## ordered Mg2.5Zn0.5P2 (Pmmn), (0 1 0) surface
ML-r²SCAN results
VBM depth below vacuum: 4.5 eV

## FrBiF4 (Pnma), (1 0 1) surface
ML-r²SCAN results
VBM depth below vacuum: 6.5 eV